Machine-learning estimates for known or invented materials (not calculations):

## Y11Si10 (space group I4/mmm), (213) slab
ML-r2SCAN results
WF: 3.27 eV

## Si2Ni6Ge3 (space group Imma), (001) surface
ML-r²SCAN+rVV10 results
WF: 4.91 eV

## Ge2Se3 (space group P42/nmc), (203) slab
ML-r2SCAN results
WF: 4.99 eV

## La3Cu4 (space group Immm), (010) surface
ML-PBEsol results
WF: 2.83 eV

## YSc3Rh2 (space group Pmc21), (110) surface
ML-r2SCAN results
WF: 3.19 eV

## Fe7Co24Sb (space group Pm-3m), (100) slab
ML-r2SCAN results
WF: 4.31 eV

## CaCd2 (space group P6/mmm), (0001) slab
ML-r²SCAN+rVV10 results
WF: 2.85 eV

## ZrAgB (space group P-3m1), (0001) slab
ML-r2SCAN results
WF: 3.62 eV

## Pd2CuIn (space group Fm-3m), (100) slab
ML-r2SCAN results
WF: 4.34 eV

## Ba2RhCu (space group R3m), (10-14) slab
ML-r2SCAN results
WF: 2.39 eV

## AgZnAl4 (space group P63/mmc), (20-23) slab
ML-r2SCAN results
WF: 4.19 eV

## CaTa3Se6 (space group C2/m), (001) slab
ML-PBEsol results
WF: 2.18 eV